ML estimates for possibly hypothetical materials (not simulated directly)

We ran ML-r²SCAN on orthorhombic ordered Hf0.5Ti0.5B2 (Immm, No. 71) and found that its imaginary part of the interband dielectric function at 0.75 eV is 37.4.

We ran ML-r²SCAN on monoclinic Y3TbS6 (P21/m, No. 11) (evaluated at temperature T = 300 K) and found that its lattice contribution to the thermal conductivity is 3.47 W/m·K.